Machine-learning estimates, not calculations

When the 1NN complex of interstitial O with the Ga interstitial in β-Ga2O3 is calculated with ML-HSE06, the binding energy (positive if they attract) (between neutral defects) is 4.15 eV. When Ru on the Si site beside a P_C substitution in 4H-SiC is calculated with surrogate HSE06, the binding energy of the pair in charge state +2 is -0.01 eV. When Sn on C's site next to vanadium (V, which isn't a vacancy) on C's site in C (space group Fd-3m) is calculated with ML-estimated HSE06, the binding energy of the complex (> 0 is attractive) for neutral defects is -0.23 eV. We ran estimated HSE06 on the P-on-Be substitution with Li substituting for Be as its nearest neighbour in wurtzite BeO and found that its binding energy (positive if they attract) (between neutral defects) is 6.98 eV.